Calculated results with some random noise added

Within approximate DFT (r2SCAN), H diffusing interstitially in bulk 2H-tungsten disulfide (q = +1) is found to have a migration energy for two-dimensional diffusion in the (0 0 1) plane of 0.2 eV. Ag diffusing interstitially in rutile tin dioxide (q = +2, unpaired electrons: 1) was studied in approximate DFT (r2SCAN), where its migration energy along [0 0 1] equals 0.8 eV. K diffusing interstitially in wurtzite aluminum nitride (q = +1) was studied in approximate DFT (r2SCAN) (remark: r2SCAN's barrier changed by +0.34 eV from the smaller supercell to the larger, so it may not be converged in the cell's size), where its migration energy for two-dimensional diffusion in the (0 0 1) plane equals 0.73 eV. Ge diffusing interstitially in hexagonal boron nitride (q = +2) was studied in approximate hybrid DFT (HSE06), where its migration energy for two-dimensional diffusion in the (0 0 1) plane equals 0.79 eV. In diffusing interstitially in zircon-type hafnium silicate (q = +1) was studied in approximate DFT (r2SCAN), where its migration energy along [0 0 1] equals 0.43 eV.